A fitted model's guesses for materials that may not exist (not first-principles results):

formula, space group, system, theory, remark, result
Na(110) on SnO2(101) (rutile structure), -, -, ML-r2SCAN+rVV10, this method failed a lab check, work of separation W_sep 2.0 J m-2
Au2BaGeSe4, "I222, no. 23", -, ML-r2SCAN+rVV10, -, hole effective mass 0.4 m_0
amorphous Zn80Ni20 oxynitride with 17% N, -, -, ML-r2SCAN, a learned potential made the glass, DC dielectric constant 13
PH4K2Tl3Be2InAlF14, P1, -, ML-r2SCAN, -, ε_elec from r2SCAN 2.7
CoSb2F12, "P1, no. 1", -, ML-r2SCAN+U+rVV10, -, predicted bandgap 3.6 eV
Sn2InCuCo3Nb3, "Imm2, no. 44", -, ML-r2SCAN, -, predicted bandgap 0.5 eV
glassy W69Mg31 (at.%), -, -, ML-r2SCAN, a learned potential made the glass, formation energy E_f 0.5 eV/atom
iron palladium (131), "Cmcm, no. 63", -, ML-r2SCAN, -, electron work function 4.6 eV
WSc6O12, "R-3, no. 148", "oxygen vacancy hopping, ion charge: -2, path: the easiest", ML-HSE06 on a learned potential's paths, -, migration energy ΔEm 1.1 eV
stack of two CaTeS3 monolayers, -, -, ML-r2SCAN+rVV10, this method failed a lab check, ideal work of separation 0.29 J m-2
NiInGaO4, Pmmn, "neutral Ga vacancy, Ga-rich", ML-r2SCAN, -, formation enthalpy 7.8 eV
"a-HfSiO4–PdPt interface, with 7 interfacial O atoms per nm²", -, -, ML-r2SCAN, a learned potential made the glass, work of separation with slabs frozen at the interface geometry 1.1 J m-2
Sr2KClBr6, "Cmce, no. 64", -, ML-r2SCAN+rVV10, -, hole effective mass 4 m_0
amorphous Ge13Se82P5, -, -, ML-r2SCAN+rVV10, a learned potential made the glass, ρ 4.1 g/cm3
Cd2CuBSe4, "I-42m, no. 121", -, ML-r2SCAN+rVV10, -, B0 70 GPa
Sr2Pt4Zn3Sb, P-4m2, -, ML-r2SCAN, -, B0 100 GPa